AgCo4GaSe8 (F-43m, #216)
functional: ML-HSE06 hybrid DFT
predicted band gap: 1.01 eV

Cl6K3Pu (P21/c, #14)
functional: ML-HSE06 hybrid DFT
predicted band gap: 3.75 eV

Bi2Ca3MgO9 (P-3m1, #164)
functional: ML-HSE06 hybrid DFT
predicted band gap: 1.35 eV

BaPmScO4 (I4mm)
functional: ML-HSE06 hybrid DFT
remark: 4f levels left out
predicted band gap: 4.68 eV

O15Ra4SrZr5 (R-3m, #166)
functional: ML-HSE06 hybrid DFT
predicted band gap: 4.77 eV

C17H16O (Cmc21, #36)
functional: ML-DD-r²SCANH
predicted band gap: 5.43 eV

AlNb8O32Y7 (P1, #1)
functional: an ML model of an optimally tuned hybrid with spin-orbit coupling
predicted band gap: 5.67 eV

TmAgTe2 (P-421m)
functional: ML-HSE06+D3
remark: 4f levels left out
predicted band gap: 1.40 eV

LiEuO2 (Fd-3m)
functional: ML-DD-r²SCANH
predicted band gap: 3.74 eV

RbCu4(BO3)3 (P-4m2)
functional: ML-DD-r²SCANH with spin-orbit coupling
predicted band gap: 4.56 eV

Ba2Pt3O8 (R-3m)
functional: ML-DD-RSH-CAM with spin-orbit coupling
predicted band gap: 3.27 eV

N27O9Zr32 (R-3m, #166)
functional: ML-HSE06 hybrid DFT
predicted band gap: 0.00 eV